# Properties predicted by machine learning for known or invented materials (not first-principles results)

Q: What does an ML model of a dielectric-dependent hybrid + spin-orbit coupling give for KTa0.5Nb0.5O3/SrZrO3 on K0.5Ag0.5NbO3(001) (remark: this method failed a lab check)?
A: The band offset VBM(KTa₀.₅Nb₀.₅O₃) − VBM(SrZrO₃) is 0.3 eV.

Q: What does ML-r2SCAN+rVV10 with HSE06 band edges give for R3m Ga3PO7(11-20) on P3221 SiO2(10-10)?
A: The band offset VBM(Ga₃PO₇) − VBM(SiO₂) is 0.3 eV.